compound & theory & remark & hole barrier from the first layer into the second [eV] \\
\hline
interface of GaN with Mg$_{0.375}$Zn$_{0.625}$O, coherently strained to (10$\bar{1}$0)-oriented GaN & ML-HSE06 + spin-orbit coupling & this method failed a lab check & 0.31 \\
interface of In$_{0.3125}$Ga$_{0.6875}$As with GaAs$_{0.4375}$P$_{0.5625}$, coherently strained to (001)-oriented GaAs & ML-HSE06 + spin-orbit coupling & this method failed a lab check & 0.29 \\
interface of Hg$_{0.8125}$Cd$_{0.1875}$Se with Al$_{0.75}$Ga$_{0.25}$As, coherently strained to (110)-oriented Ge & ML-HSE06 + spin-orbit coupling & this method failed a lab check & 0.46 \\
Al0.1875Ga0.8125As/In0.25Al0.75P on In0.25Al0.75P(001) & ML-HSE06 + spin-orbit coupling & this method failed a lab check & 0.88 \\
interface of In$_{0.6875}$Ga$_{0.3125}$As with Ge, coherently strained to (001)-oriented InP & ML-HSE06 + spin-orbit coupling & this method failed a lab check & -0.56 \\
interface of Al$_{0.75}$Ga$_{0.25}$As with Zn$_{0.6875}$Mg$_{0.3125}$S$_{0.875}$Se$_{0.125}$, coherently strained to (110)-oriented GaAs & ML-HSE06 + spin-orbit coupling & this method failed a lab check & 1.39 \\
interface of In$_{0.3125}$Al$_{0.6875}$P$_{0.5}$Sb$_{0.5}$ with In$_{0.6875}$Al$_{0.3125}$As, coherently strained to (001)-oriented InAs & ML-HSE06 + spin-orbit coupling & this method failed a lab check & 0.13 \\
interface of Si with GaAs$_{0.3125}$P$_{0.6875}$, coherently strained to (001)-oriented GaAs$_{0.5}$P$_{0.5}$ & ML-HSE06 + spin-orbit coupling & this method failed a lab check & 0.06 \\
In0.1875Al0.8125P/Zn0.0625Mg0.9375S on Ge(110) & ML-HSE06 + spin-orbit coupling & this method failed a lab check & 1.88 \\
In0.6875Ga0.3125As/In0.3125Al0.4375Ga0.25As on GaAs(110) & ML-HSE06 + spin-orbit coupling & this method failed a lab check & 0.37 \\
interface of In$_{0.5}$Al$_{0.1875}$Ga$_{0.3125}$As with Al$_{0.1875}$Ga$_{0.8125}$Sb, coherently strained to (001)-oriented GaSb & ML-HSE06 + spin-orbit coupling & this method failed a lab check & -0.43 \\
interface of CdSe with In$_{0.0625}$Al$_{0.875}$Ga$_{0.0625}$Sb, coherently strained to (110)-oriented AlSb & ML-HSE06 + spin-orbit coupling & this method failed a lab check & -1.22 \\
InP/Hg0.375Zn0.625S0.25Se0.75 on InP(001) & ML-HSE06 + spin-orbit coupling & this method failed a lab check & 0.11 \\
interface of AlAs$_{0.625}$Sb$_{0.375}$ with Hg$_{0.3125}$Zn$_{0.6875}$Se, coherently strained to (001)-oriented In$_{0.25}$Al$_{0.75}$As & ML-HSE06 + spin-orbit coupling & this method failed a lab check & 0.68 \\
In0.0625Al0.9375P/GaAs on GaP(001) & ML-HSE06 + spin-orbit coupling & this method failed a lab check & -1.22 \\
interface of Ge with Al$_{0.1875}$Ga$_{0.8125}$As$_{0.9375}$Sb$_{0.0625}$, coherently strained to (001)-oriented Si$_{0.34375}$Ge$_{0.65625}$ & ML-HSE06 + spin-orbit coupling & this method failed a lab check & 0.57 \\
interface of In$_{0.5}$Al$_{0.3125}$Ga$_{0.1875}$As with MgS$_{0.5}$Se$_{0.1875}$Te$_{0.3125}$, coherently strained to (001)-oriented InP & ML-HSE06 + spin-orbit coupling & this method failed a lab check & 0.94 \\
interface of Al$_{0.9375}$Ga$_{0.0625}$As$_{0.375}$Sb$_{0.625}$ with In$_{0.1875}$Al$_{0.8125}$Sb, coherently strained to (001)-oriented InSb & ML-HSE06 + spin-orbit coupling & this method failed a lab check & 0.03 \\
interface of In$_{0.0625}$Ga$_{0.9375}$As$_{0.875}$P$_{0.125}$ with In$_{0.1875}$Ga$_{0.8125}$As, coherently strained to (001)-oriented InP & ML-HSE06 + spin-orbit coupling & this method failed a lab check & 0.03 \\
In0.5625Al0.0625Ga0.375As/In0.5625Al0.25Ga0.1875As on GaAs(001) & ML-HSE06 + spin-orbit coupling & this method failed a lab check & 0.11 \\
interface of Al$_{0.125}$Ga$_{0.875}$As with In$_{0.4375}$Ga$_{0.5625}$As, coherently strained to (110)-oriented Ge & ML-HSE06 + spin-orbit coupling & this method failed a lab check & -0.28 \\
interface of Zn$_{0.0625}$Cd$_{0.9375}$Te with Cd$_{0.875}$Mg$_{0.125}$Se$_{0.1875}$Te$_{0.8125}$, coherently strained to (001)-oriented InSb & ML-HSE06 + spin-orbit coupling & this method failed a lab check & 0.10 \\
interface of In$_{0.4375}$Ga$_{0.5625}$P with In$_{0.375}$Ga$_{0.625}$As, coherently strained to (110)-oriented Ge & ML-HSE06 + spin-orbit coupling & this method failed a lab check & -0.67 \\
In0.125Ga0.875As0.125Sb0.875/AlAs0.1875Sb0.8125 on AlSb(110) & ML-HSE06 + spin-orbit coupling & this method failed a lab check & 0.48 \\